A fitted model's guesses for real and hypothetical materials.

- Mg4BeS5 in I-4m2, S on Mg's site: ML-r²SCAN with HSE06 band edges (remark: further charges may be stable) (+/0) defect level above the top of the valence band 1.15 eV
- orthorhombic ScNbO4 in Pnc2, orthorhombic, Ho_Sc: ML-HSE06 (remark: further charges may be stable; 4f levels left out) (+/0) defect level above the top of the valence band 0.73 eV
- CdB2C2 in Cmce, N on C's site: ML-HSE06 (remark: further charges may be stable) (+/0) defect level above the top of the valence band 1.40 eV
- monoclinic Hg2ZnSe3 in Cc, monoclinic, V_Se: ML-r²SCAN+rVV10 with HSE06 band edges (remark: further charges may be stable) (+/0) defect level above the top of the valence band 0.53 eV
- monoclinic HfO2 in P21/c, monoclinic, O_i: ML-r²SCAN with HSE06 band edges (remark: further charges may be stable) (+/0) defect level above the top of the valence band 0.86 eV
- monoclinic Sc8TiGe4Te15Se2 in C2/m, monoclinic, V_Te: ML-DD-RSH-CAM (remark: further charges may be stable) (+/0) defect level above the top of the valence band 0.77 eV
- trigonal YMgAgAs2 in P3m1, trigonal, V_Mg: ML-r²SCAN with HSE06 band edges (remark: further charges may be stable) (+/0) defect level above the top of the valence band 0.01 eV
- Ti4GeMo2O13 in I41/a, interstitial Ti: ML-HSE06 (remark: further charges may be stable) (+/0) defect level above the top of the valence band 2.31 eV
- rhombohedral MgZn2O3 in R3m, rhombohedral, Zn_i: ML-HSE06 (remark: further charges may be stable) (+/0) defect level above the top of the valence band 3.06 eV
- monoclinic FeTaO4 in C2/m, monoclinic, Ta_Fe: ML-DD-RSH-CAM (remark: further charges may be stable) (+/0) defect level above the top of the valence band 4.46 eV
- tetragonal La2CrO6 in I41/acd, tetragonal, V_La: ML-HSE06 (remark: further charges may be stable) (+/0) defect level above the top of the valence band 1.21 eV
- orthorhombic SrCa2ScInO8 in Pmc21, orthorhombic, H_i: ML-r²SCAN with HSE06 band edges (remark: further charges may be stable) (+/0) defect level above the top of the valence band 1.71 eV
- tetragonal Na4PuO5 in I4/m, tetragonal, Cl_O: ML-r²SCAN with HSE06 band edges (remark: further charges may be stable) (+/0) defect level above the top of the valence band 1.83 eV
- hexagonal GaTe in P63/mmc, hexagonal, F_Te: ML-r²SCAN+rVV10 with HSE06 band edges (remark: further charges may be stable) (+/0) defect level above the top of the valence band 0.18 eV
- CuC2N3 in Cmcm, Zn on Cu's site: ML-HSE06 (remark: further charges may be stable) (+/0) defect level above the top of the valence band 2.60 eV
- monoclinic Na2ZrSeS2 in C2/m, monoclinic, Na_i: ML-DD-RSH-CAM (remark: further charges may be stable) (+/0) defect level above the top of the valence band 2.71 eV